Sr6ScMn(GdO3)6(013) slab (Immm), from the bulk band edges | ML-r2SCAN+U | ionization potential 3.62 eV
amorphous Ta0.8Si0.2O1.46N0.63 on InSb | ML-r2SCAN with hybrid band edges (remark: a learned potential made the glass; this method failed a lab check) | electron barrier 2.08 eV
Ga2AsP(110) covered by WGe2 | ML-r2SCAN | interface energy 1.22 J/m²
amorphous Se91Mg9 | ML-r2SCAN (remark: a learned potential made the glass) | static dielectric constant 8.9
SiWO4 (P2/c), (010) surface, from the bulk band edges | ML-r2SCAN+U | ionization potential 6.02 eV
amorphous Mg42Si22Ta18Y18 oxide | ML-HSE06 (remark: a learned potential made the glass) | estimated gap with tail states 5.24 eV
RhCa2S6 (Pm), (110) surface | ML-r2SCAN | work function 4.94 eV
amorphous ZnO-ZrO2 (molar ratio 87:13) | ML-r2SCAN with HSE06's shift (remark: a learned potential made the glass; this method failed a lab check) | estimated Tauc gap 2.71 eV
diamond(111) covered by Sc2Sb | ML-r2SCAN with HSE06 band edges (remark: this method failed a lab check) | electron barrier 4.01 eV
LaZrTe8Mo8Se8 (P-1) | ML-r2SCAN | estimated band gap 0.32 eV
Y0.8In0.2O1.5 on a Si substrate | ML-r2SCAN with hybrid band edges (remark: a learned potential made the glass; this method failed a lab check) | electron barrier 0.85 eV
In0.5625Ga0.4375As/In0.9375Al0.0625As0.3125P0.6875 on GaAs(001) | ML-HSE06 with spin–orbit coupling (remark: this method failed a lab check) | hole barrier from the first layer into the second 0.32 eV
indium tin sulfide In2SnS4 (I4/m), In–Sn antisite pair, charge: 0 | ML-r2SCAN+rVV10 | energy to exchange two nearby atoms 0.89 eV
holmium manganese germanide Ho4Mn7Ge6 (Im-3m), Ge–Mn antisite pair, charge: 0 | ML-r2SCAN | energy to exchange two nearby atoms 1.54 eV
Ta9NbSeS3 (P4mm), neutral Ta vacancy, Ta-rich | ML-r2SCAN+rVV10 | formation energy 1.93 eV
amorphous Se31As30Ge25Te14 | an ML model of a learned potential | density 4.61 g/cm³
Cd(0001) on Si2N2O(010) (sinoite structure) | ML-r2SCAN+rVV10 (remark: this method failed a lab check) | work of separation 1.02 J/m²
NdRhO3(100)/cubic C(110) heterointerface | ML-r2SCAN+rVV10 with HSE06 band edges (remark: 4f levels left out) | valence offset (film less substrate) -0.03 eV
Fe(110) on ZnF2(100) (rutile structure) | ML-r2SCAN+rVV10 (remark: this method failed a lab check) | work of separation 1.27 J/m²
Y21Zr3Ni16Ag7Ge (Pmm2), Y vacancy diffusion, path: the easiest | ML-r2SCAN on a learned potential's paths | migration barrier 0.80 eV
Sr4CaO5 (I4/m), (110) surface | ML-r2SCAN+rVV10 | surface energy 1.07 J/m²
CsSmHP3O10 (P-1) | ML-r2SCAN | bulk modulus 40.4 GPa
Al3Sc(111) on SrVO3(110) (cubic perovskite structure) | ML-r2SCAN+rVV10 (remark: this method failed a lab check) | work of separation 1.60 J/m²
amorphous Ga42Te58 | ML-r2SCAN+rVV10 (remark: a learned potential made the glass) | density 5.36 g/cm³
ZnTe(110) deposited on Bi2Se3(0001) | ML-r2SCAN+rVV10 (remark: this method failed a lab check) | work of separation 0.21 J/m²
Cu2SeSO8 (P1) | ML-r2SCAN+U | hole mass 7.8 m_e
Ba3GeO5 (P4/mmm) | ML-r2SCAN | hole mass 1.38 m_e
BaMo4O8(AsO4)2 (I-42m), interstitial O | ML-HSE06 (remark: further charges may be stable) | transition level above valence band (0/-1) 1.99 eV
amorphous Te63As26Ga11 | ML-r2SCAN+rVV10 (remark: a learned potential made the glass) | Young's modulus 21.1 GPa
junction between InGaAs (In content 43.75%) and InGaAs (In content 25%), coherently strained to (001)-oriented GaSb | ML-HSE06 with spin–orbit coupling (remark: this method failed a lab check) | hole barrier from the first layer into the second -0.07 eV
cesium manganese hydride Cs3MnH5 (P-1), (10-1) surface plane, from the bulk band edges | ML-HSE06 | ionization potential 3.10 eV
CaBi2SiO6 (Pna21) | ML-HSE06 | estimated band gap 4.29 eV